| Formula | Space group | Case | Theory | E_form [eV] |
|---|---|---|---|---|
| tetragonal Zr₂TePtAu | I4/mmm | neutral Pt vacancy defect, at the Pt-rich extreme | ML-DFT (r2SCAN) | 2.9 |
| tetragonal NaCuAl₂Se₄ | I4̄2m | neutral Cu vacancy defect, at the Cu-rich extreme | ML-DFT (r2SCAN) | 0.1 |
| ZnSiN2 | I-42d | neutral Zn vacancy, Zn-rich | ML-DFT (r2SCAN) | 5.4 |
| tetragonal Cd₃GeAs₂S₂ | I4̄m2 | neutral S vacancy defect, at the S-rich extreme | ML-r2SCAN+rVV10 | 2.7 |
| Pt2AlSn4 | R-3m | neutral Sn vacancy, Sn-rich | ML-DFT (r2SCAN) | 0.8 |
| tetragonal LaCdSi | P4/nmm | neutral Si vacancy defect, at the Si-rich extreme | ML-DFT (r2SCAN) | 1.6 |
| tetragonal SrSiP₂ | I4̄2d | neutral Si vacancy defect, at the Si-rich extreme | ML-r2SCAN+rVV10 | 2.3 |
| cubic GaIr | Pm3̄m | neutral Ir vacancy defect, at the Ir-rich extreme | ML-DFT (r2SCAN) | -0.2 |
| monoclinic YScSiO₅ | C2/c | neutral O vacancy defect, at the O-rich extreme | ML-DFT (r2SCAN) | 6.4 |
| monoclinic La₂Ga₅Co₂Ni₃Ru₂ | C2/m | neutral Ga vacancy defect, at the Ga-rich extreme | ML-DFT (r2SCAN) | 2.4 |
| hexagonal Dy₅Ta₆NiRu₇Pb₃ | P6₃/mcm | neutral Ni vacancy defect, at the Ni-rich extreme | ML-DFT (r2SCAN) | 1.6 |
| orthorhombic Mg₄Cu₃Ni₄Rh | Cmcm | neutral Mg vacancy defect, at the Mg-rich extreme | ML-DFT (r2SCAN) | 2.2 |